# ML estimates for real and hypothetical materials (not simulated directly)

crystal; symmetry; method; remark; highest zone-center phonon frequency [cm-1]
Rb₂TeSe₄; C2/m; ML-r2SCAN; without LO-TO splitting; 249
HgSbAs; P-31m; ML-r2SCAN+rVV10; without LO-TO splitting; 187
CaTi₂O₄; Pnma; ML-r2SCAN+U; without LO-TO splitting; 670
Ca₂ZnTe₂F₂; P4̄m2; ML-r2SCAN+rVV10; without LO-TO splitting; 322
LiCaYMgS₄; P2₁; ML-r2SCAN; without LO-TO splitting; 367
Cs₄AgBiCl₆F₈; P1̄; ML-r2SCAN; without LO-TO splitting; 536
X1-yttrium orthosilicate; -; ML-r2SCAN+U; without LO-TO splitting; 1021
Tb₈TiCO₆; P3̄m1; ML-r2SCAN; without LO-TO splitting; 508
Hf₃TiSnC₃; I4̄m2; ML-r2SCAN; without LO-TO splitting; 664
Ga7AlP8; P1; ML-r2SCAN; without LO-TO splitting; 425
Fe7In; Im-3m; ML-r2SCAN; without LO-TO splitting; 298
Ba₃Al₂P₄; C2/c; ML-r2SCAN+rVV10; without LO-TO splitting; 412
TlAc₃Be₄O₁₀; P1; ML-r2SCAN; without LO-TO splitting; 867
MgGa4As4S; Cm; ML-r2SCANh; without LO-TO splitting; 361
ordered RbIn₀.₅Ga₀.₅Te₂; I4̄2m; ML-r2SCAN+rVV10; without LO-TO splitting; 212
RbCaBeSiO₇; Pnma; ML-r2SCAN; without LO-TO splitting; 1250